Estimated by a model fitted to DFT

estimated HSE06 hybrid DFT gives diffusion of interstitial antimony in AlAs (aluminum arsenide) (singly positive) a migration barrier of 1.06 eV.
surrogate HSE06 hybrid DFT predicts that a sulfur substitutional on oxygen next to aluminum on the oxygen site in alpha-alumina [R-3c] (remark: shallow levels aren't counted) has a transition level above valence band (0/-1) of 4.96 eV.